These calculated values have been blurred a little, so none is exact

Calculations on a defect pair of a vacant O site and a Sr dopant on a Hf site in hafnium(IV) oxide (space group Pca21) with approximate HSE06 yield a binding energy (positive if they attract) (Sr_Hf(-2) + v_O(+2) → Sr_Hf–v_O(0)) of 1.88 eV.
Calculations on a defect pair of interstitial O and a W dopant on a Hf site in ordered Hf0.5Zr0.5O2 (space group Pc) (alloy with ordered site occupancy) with approximate HSE06 yield a transition level above valence band (0/-1) of 2.92 eV.
Calculations on a defect pair of a Sc dopant on a Zr site and a Ca dopant on a Zr site in baddeleyite (zirconium(IV) oxide) with approximate HSE06 yield a binding energy (positive if they attract) (Ca_Zr(-2) + Sc_Zr(-1) → Ca_Zr–Sc_Zr(-3)) of -0.26 eV.
Calculations on a defect pair of a vacant O site and a Mg dopant on a Ga site in beta-gallium sesquioxide with approximate HSE06 yield a binding energy (positive if they attract) (between neutral defects) of 2.44 eV.
With approximate HSE06, we obtain for a N dopant on an O site in theta-aluminum(III) oxide (space group C2/m) a transition level above valence band (+1/0) of 1.43 eV.
With approximate HSE06, we obtain for a defect pair of the Cu interstitial and an Al dopant on a Si site in alpha-quartz silicon(IV) oxide (space group P3221) a binding energy (positive if they attract) (Al_Si(-1) + Cu_i(+2) → Al_Si–Cu_i(+1)) of 2.88 eV.